# Approximate values from a learned model (not first-principles results)

formula & space group & functional & remark & result \\
\hline
SnTi on amorphous HfSiO4 & - & ML-r²SCAN & a learned potential made the glass; this method failed a lab check & EWF 4.27 eV \\
SrAlCdCoS5 & Pc & ML-r²SCAN & - & hole effective mass 3.3 m₀ \\